The ML-estimated modulus of rigidity shown by Mg2Si0.79Sn0.18Ge0.02Sb0.01 is 46 GPa. Note that the room-temperature ML-estimated shear modulus G of La2SrTe7Yb2 is 20.2 GPa. As a reference point, Hf2FeCoOs2 has an ML-estimated shear modulus G of 104 GPa. At ambient conditions the ML-estimated polycrystalline shear modulus of Rb0.3K0.7I is 5.6 gigapascals.